A fitted model's guesses for materials that may not exist.

With ML-HSE06, we obtain for AgAlSiO4 (space group R3c, rhombohedral) an electronic dielectric constant of 2.4.